Task: estimate the ML-r2SCAN meta-GGA result for La2AlSn8 in P4/mmm.
Answer: average sound velocity 1.81 km/s

Q: What does ML-r2SCAN meta-GGA give for Sr3Bi12Te5Mo6O51 in #4?
A: The average sound velocity is 2.56 km/s.

Q: What does ML-r2SCAN meta-GGA give for Eu8Mn5Sb in I-4?
A: The average sound velocity is 1.73 km/s.

Task: estimate the ML-r2SCAN meta-GGA result for TiNb14VInAg3 in #25.
Answer: average sound velocity 2.75 km/s

Task: estimate the ML-r2SCAN meta-GGA result for the Zr-Au-Mg compound Zr3AuMg2 in #123.
Answer: average sound velocity 2.43 km/s

Q: What does ML-r2SCAN meta-GGA give for Cs4CuRu2F14 in Fm-3m?
A: The average sound velocity is 1.86 km/s.

Q: What does ML-r2SCAN meta-GGA give for the strontium gallium aluminum telluride Sr2GaAlTe5 in #36?
A: The average sound velocity is 2.02 km/s.

Task: estimate the ML-r2SCAN meta-GGA result for the Mn-W-Mg compound Mn6WMg5 in #65.
Answer: average sound velocity 3.14 km/s

Q: What does ML-r2SCAN meta-GGA give for SrZn2Al2 in I4/mmm?
A: The average sound velocity is 3.42 km/s.

Q: What does ML-r2SCAN meta-GGA give for CuBC4N4 (copper(I) tetracyanoborate) in #215?
A: The average sound velocity is 2.17 km/s.

Task: estimate the ML-r2SCAN meta-GGA result for the strontium cobalt iridium boride Sr2Co3Ir2B4 in #69.
Answer: average sound velocity 3.72 km/s

Q: What does ML-r2SCAN+rVV10 give for C6H4BCl3P2Se in #12?
A: The average sound velocity is 1.81 km/s.

Q: What does ML-r2SCAN meta-GGA give for the tantalum zirconium phosphide TaZr5P4 in #160?
A: The average sound velocity is 3.72 km/s.

Task: estimate the ML-r2SCAN meta-GGA result for Zr2Ni2In in P4/mbm.
Answer: average sound velocity 3.19 km/s

Q: What does ML-r2SCAN meta-GGA give for Mg2CuAg in R-3m?
A: The average sound velocity is 2.74 km/s.

Task: estimate the ML-r2SCAN meta-GGA result for ORh5In4 in #123.
Answer: average sound velocity 2.82 km/s

Task: estimate the ML-r2SCAN meta-GGA result for the V-Ag compound V3Ag4 in #139.
Answer: average sound velocity 2.42 km/s

Q: What does ML-r2SCAN+U give for Sr2CoGe3As4O16 in Pnma?
A: The average sound velocity is 3.00 km/s.

Task: estimate the ML-r2SCAN meta-GGA result for the Na-Pd-Al compound Na3Pd2Al7 in #166.
Answer: average sound velocity 3.81 km/s

Task: estimate the ML-r2SCAN meta-GGA result for the copper palladium sulfide Cu3PdS4 in #121.
Answer: average sound velocity 2.22 km/s

Q: What does ML-r2SCAN meta-GGA give for the Sc-Al-Zn-Os compound Sc2Al3Zn2Os in #62?
A: The average sound velocity is 3.58 km/s.

Task: estimate the ML-r2SCAN meta-GGA result for the Ca-La-Ru compound CaLa3Ru in #221.
Answer: average sound velocity 1.92 km/s

Q: What does ML-r2SCAN meta-GGA give for the Ni-Cu-In compound NiCu5In2 in #123?
A: The average sound velocity is 2.20 km/s.

Task: estimate the ML-r2SCAN meta-GGA result for Sc5Cu4Bi2Pt in P4/mmm.
Answer: average sound velocity 2.48 km/s